Values estimated by a neural network for real and hypothetical materials (not first-principles results)

Calculations on V(PO3)(O2) (Cc, no. 9) with ML-r2SCAN, of the electrons alone, at long wavelengths yield an optical refractive index of 2.03.